Machine-learning estimates for materials that may not exist.

Within ML-r2SCAN meta-GGA, In and Mg on each other's sites in Mg6In5Co4 [Pbcn] (charge: 0) is found to have an energy to exchange two nearby atoms of 0.35 eV. (TiO2)0.62(BaO)0.38 glass was studied in ML-r2SCAN meta-GGA (remark: a learned potential made the glass), where its static dielectric constant equals 18.1. Within ML-r2SCAN+rVV10, Zn2Ga3Ba(21-32) [P6/mmm] is found to have a surface energy of 0.76 J/m². Within ML-r2SCAN with HSE06 band edges, a RhSn2/SiGe(100) Schottky junction (remark: this method failed a lab check) is found to have an electron barrier of 0.79 eV.